# Properties predicted by machine learning for real and hypothetical materials

When In0.1875Al0.8125N/Cd0.0625Zn0.9375O on GaN(10−10) is calculated with ML-HSE06+SOC (remark: this method failed a lab check), the conduction band step from In0.1875Al0.8125N to Cd0.0625Zn0.9375O is -0.8 eV.

We ran ML-r2SCAN meta-GGA on Zn2ReSiW7 [#189] and found that its bulk modulus K is 270 GPa.

When SrPd3Sb2 [#12] is calculated with ML-r2SCAN meta-GGA, the plasma energy is 3.2 eV.

We ran ML-r2SCAN meta-GGA on Rh4Ir5 [Immm] and found that its bulk modulus K is 342 GPa.